Estimates for ideal, clean interfaces

[surrogate r2SCAN+rVV10] film of cubic SrMg(110) on cubic ScB₁₂(110): ideal work of separation = 2.7 J m-2
[surrogate r2SCAN+rVV10] film of hexagonal TaS₂(0001) on hexagonal YB₂(112̄0): ideal work of separation = 2 J m-2
[surrogate r2SCAN+rVV10] Im-3m Nb(110) on I4/mcm CoSn2(110): ideal work of separation = 3 J m-2
[surrogate r2SCAN+rVV10] film of TiSi₂(111) (Fddd) on trigonal MgAl₂C₂(0001) (remark: this method failed a lab check: work of separation): ideal work of separation = 1.4 J m-2
[surrogate r2SCAN+rVV10] Pm-3m YbIn(110) on P63/mmc Mg(0001): ideal work of separation = 1.5 J m-2
[surrogate r2SCAN+rVV10] film of cubic LaMg₃(111) on cubic LaTe(100): ideal work of separation = 1.1 J m-2
[surrogate r2SCAN+rVV10] film of orthorhombic Ru₅Si₃(100) on cubic Ag(110): ideal work of separation = 2.6 J m-2
[surrogate r2SCAN+rVV10] film of hexagonal Ru₂B₃(101̄0) on tetragonal CdSnAs₂(100) (remark: this method failed a lab check: work of separation): ideal work of separation = 1.8 J m-2
[surrogate r2SCAN+rVV10] Os(0001) on GeO2(101) (rutile structure) (remark: this method failed a lab check: a work of adhesion's change between two substrates): ideal work of separation = 1.9 J m-2
[surrogate r2SCAN+rVV10] film of cubic BaSnO₃(110) on cubic Ca₃BiN(110): ideal work of separation = 1.2 J m-2
[surrogate r2SCAN+rVV10] film of trigonal Ba₅Ta₄O₁₅(0001) on rhombohedral MnTiO₃(011̄2): ideal work of separation = 0.8 J m-2
[surrogate r2SCAN+rVV10] film of orthorhombic PtSi(100) on cubic ThN(110): ideal work of separation = 3 J m-2
[surrogate r2SCAN+rVV10] TiAl(101) on Mo-terminated Mo₂B(001) (CuAl2 type) (remark: this method has passed no lab check, and failed one on pairs that react): ideal work of separation = 4.6 J m-2
[surrogate r2SCAN+rVV10] film of cubic TiW(100) [bcc (100)] on hexagonal Cd(0001): ideal work of separation = 2.2 J m-2
[surrogate r2SCAN+rVV10] Fm-3m Au(100) on R-3m RbLuS2(0001) (remark: this method failed a lab check: work of separation): ideal work of separation = 0.4 J m-2
[surrogate r2SCAN+rVV10] Rh(111) on LiYF₄(112) (scheelite type) (remark: this method failed a lab check: a work of adhesion's change between two substrates): ideal work of separation = 0.6 J m-2
[surrogate r2SCAN+rVV10] film of cubic BaMoO₃(100) on hexagonal AlN(101̄0) (remark: this method failed a lab check: work of separation): ideal work of separation = 1.8 J m-2
[surrogate r2SCAN+rVV10] Pm-3m PdCu3(100) on Cmcm TiSi2(021): ideal work of separation = 3.4 J m-2
[surrogate r2SCAN+rVV10] film of cubic ZrMo₂(110) on tetragonal Zr₅Te₄(100): ideal work of separation = 2 J m-2
[surrogate r2SCAN+rVV10] film of orthorhombic CaNb₂O₄(010) on orthorhombic BiNbO₄(100): ideal work of separation = 1.7 J m-2
[surrogate r2SCAN+rVV10] film of monoclinic Pd₇Se₂(001) on cubic ScPd₃(110): ideal work of separation = 3 J m-2
[surrogate r2SCAN+rVV10] film of cubic Rh(100) on tetragonal NbRu(101): ideal work of separation = 5.5 J m-2
[surrogate r2SCAN+rVV10] I4/mmm In(110) on P63/mmc Zr3Al3C5(0001): ideal work of separation = 1.7 J m-2
[surrogate r2SCAN+rVV10] Fd-3m HfMo2(111) on Fm-3m ZrB12(111): ideal work of separation = 7.8 J m-2
[surrogate r2SCAN+rVV10] Ti(0001) on TaN(110) (rock salt structure) (remark: this method has passed no lab check, and failed one on pairs that react): ideal work of separation = 4.7 J m-2
[surrogate r2SCAN+rVV10] film of tetragonal Pt₂Si(100) on TiSi₂(001) (Cmcm): ideal work of separation = 2.9 J m-2
[surrogate r2SCAN+rVV10] film of tetragonal Sr₃Ti₂O₇(001) on cubic ScF₃(110): ideal work of separation = 1 J m-2
[surrogate r2SCAN+rVV10] film of cubic Cr₃Si(111) on trigonal Ta₂N(0001): ideal work of separation = 6 J m-2
[surrogate r2SCAN+rVV10] film of cubic KH(100) on orthorhombic Sr₂Ta₂O₇(010): ideal work of separation = 0.6 J m-2
[surrogate r2SCAN+rVV10] P63/mmc Tc(0001) on Fdd2 Ag2O3(110) (remark: this method failed a lab check: work of separation): ideal work of separation = 5.3 J m-2
[surrogate r2SCAN+rVV10] film of cubic Yb(100) on orthorhombic ZrGe₂(010): ideal work of separation = 2.7 J m-2
[surrogate r2SCAN+rVV10] CuAu(101) on YTaO₄(1̄11) (M′-fergusonite type) (remark: this method failed a lab check: a work of adhesion's change between two substrates): ideal work of separation = 0.8 J m-2